Predictions of a model fitted to DFT for real and hypothetical materials.

ML-DFT (r2SCAN) run on KAl2Ge2 in I4/mmm, (110) surface finished: work function φ = 3.6 eV
ML-r2SCAN+rVV10 with HSE06 band edges run on LaGa2(0001) (P6/mmm) on KTbS2(10-14) (R-3m), coincidence cell 2 (remark: this method failed a lab check; 4f levels left out) finished: electron Schottky barrier = 0.4 eV
ML-DFT (r2SCAN) run on tetragonal CoNi4Li5As5 in P4/n, no. 85, (001) face finished: work function φ = 3.2 eV
ML-DFT-PBEsol run on tetragonal NbCa2O4 in I4/mmm, no. 139 finished: estimated E_g = 0.0 eV